Machine-learning estimates, not calculations

With ML-estimated r2SCAN+rVV10, we obtain for R-3m SrZrN2(10-14) on P4/nmm AgLaOS(102) a work of separation W_sep of 0.99 J/m².
Calculations on the Pm-3n V3Si(100)/C2/c GdNbO4(110) interface with ML-estimated r2SCAN+rVV10 (remark: this method failed a lab check: work of separation) yield a work of separation W_sep of 2.08 J/m².
Calculations on the Fm-3m KI(100)/F-43m BN(100) interface with ML-estimated r2SCAN+rVV10 yield a work of separation W_sep of 0.32 J/m².
With ML-estimated r2SCAN+rVV10, we obtain for the P42/mnm Ti2N(110)/Fm-3m HfC(100) interface a work of separation W_sep of 2.78 J/m².
With ML-estimated r2SCAN+rVV10, we obtain for Cmcm TaB(001) on I4/mmm In(001) a work of separation W_sep of 2.36 J/m².
Calculations on the F-43m NiMnSb(111)/P21/c Bi2O3(010) interface with ML-estimated r2SCAN+rVV10 (remark: this method failed a lab check: work of separation) yield a work of separation W_sep of 1.59 J/m².
Calculations on P63/mcm Mn5Ge3(10-10) on F-43m LiZnN(100) with ML-estimated r2SCAN+rVV10 (remark: this method failed a lab check: work of separation) yield a work of separation W_sep of 1.56 J/m².
Calculations on the P63/mmc Zr(0001)/Cmc21 Bi2GeO5(100) interface with ML-estimated r2SCAN+rVV10 (remark: this method failed a lab check: work of separation) yield a work of separation W_sep of 4.79 J/m².
With ML-estimated r2SCAN+rVV10, we obtain for the Pnma NiSi(001)/I4/mmm NbGa3(001) interface a work of separation W_sep of 2.94 J/m².
Calculations on the Fm-3m Au(100)/Pnma IrGe(001) interface with ML-estimated r2SCAN+rVV10 yield a work of separation W_sep of 2.41 J/m².
Calculations on La(001) on top of Al-terminated Ti2AlC(0001) (211 MAX structure) with ML-estimated r2SCAN+rVV10 (remark: this method has passed no lab check, and failed one on pairs that react) yield a work of separation W_sep of 1.95 J/m².
Calculations on R-3m RbTbSe2(10-14) on F-43m CdTe(110) with ML-estimated r2SCAN+rVV10 yield a work of separation W_sep of 0.38 J/m².
With ML-estimated r2SCAN+rVV10, we obtain for Be(0001) on top of SrO(001) (rock salt structure) (remark: this method failed a lab check: a work of adhesion's change between two substrates) a work of separation W_sep of 0.75 J/m².
With ML-estimated r2SCAN+rVV10, we obtain for the P63/mmc Dy(0001)/R-3m KHoS2(0001) interface (remark: this method failed a lab check: work of separation) a work of separation W_sep of 1.02 J/m².
Calculations on P21/c ZrO2(110) on P212121 BaGeO3(001) with ML-estimated r2SCAN+rVV10 yield a work of separation W_sep of 1.31 J/m².
Calculations on the Fm-3m Mg2Si(111)/F-43m GaN(110) interface with ML-estimated r2SCAN+rVV10 yield a work of separation W_sep of 1.27 J/m².
Calculations on I4/mmm NbGa3(001) on C2/c SrAl4O7(110) with ML-estimated r2SCAN+rVV10 (remark: this method failed a lab check: work of separation) yield a work of separation W_sep of 1.41 J/m².
Calculations on C2/m Al2O3(100) on Fddd RuGa2(111) with ML-estimated r2SCAN+rVV10 yield a work of separation W_sep of 0.48 J/m².
Calculations on Cr(110) on top of LaInO3(010) (orthorhombic perovskite structure) with ML-estimated r2SCAN+rVV10 (remark: this method failed a lab check: a work of adhesion's change between two substrates) yield a work of separation W_sep of 3.03 J/m².
Calculations on Im-3m Na(100) on P-3m1 Ni2In3(10-10) with ML-estimated r2SCAN+rVV10 yield a work of separation W_sep of 1.39 J/m².
Calculations on the P63/mmc Ti(0001)/P212121 GeF2(100) interface with ML-estimated r2SCAN+rVV10 (remark: this method failed a lab check: work of separation) yield a work of separation W_sep of 2.83 J/m².
With ML-estimated r2SCAN+rVV10, we obtain for the Cmce Ga(111)/Cmcm VB(001) interface a work of separation W_sep of 3.97 J/m².
Calculations on the P63/mmc Lu(10-11)/P63/mmc Tm(10-11) interface with ML-estimated r2SCAN+rVV10 yield a work of separation W_sep of 2.58 J/m².
With ML-estimated r2SCAN+rVV10, we obtain for the Fm-3m Al(100)/Fd-3m HfW2(110) interface a work of separation W_sep of 4.38 J/m².
With ML-estimated r2SCAN+rVV10, we obtain for P42/mnm MoO2(001) on P41212 TeO2(100) (remark: this method failed a lab check: work of separation) a work of separation W_sep of 1.07 J/m².
Calculations on the Cmmm BiTi8O7(010)/P63/m LaBr3(10-10) interface with ML-estimated r2SCAN+rVV10 (remark: this method failed a lab check: work of separation) yield a work of separation W_sep of 0.57 J/m².
With ML-estimated r2SCAN+rVV10, we obtain for the I4/mmm TiAl3(112)/Fm-3m ZrB12(100) interface a work of separation W_sep of 3.84 J/m².
Calculations on the P63/mcm Zr5Al3C(10-10)/Pm-3m KZnF3(110) interface with ML-estimated r2SCAN+rVV10 (remark: this method failed a lab check: work of separation) yield a work of separation W_sep of 1.66 J/m².
Calculations on the R-3m Y2C(10-14)/P63/mmc PtSb(10-11) interface with ML-estimated r2SCAN+rVV10 yield a work of separation W_sep of 2.84 J/m².
Calculations on the P63/mmc Mg(10-11)/P6/mmm BaAg5(10-10) interface with ML-estimated r2SCAN+rVV10 yield a work of separation W_sep of 1.69 J/m².
Calculations on R-3 Mo3Te4(01-12) on P-3m1 Ni2In3(01-11) with ML-estimated r2SCAN+rVV10 yield a work of separation W_sep of 0.83 J/m².
With ML-estimated r2SCAN+rVV10, we obtain for the I-42d CuAlS2(110)/Ama2 Sr2SnS4(100) interface a work of separation W_sep of 0.75 J/m².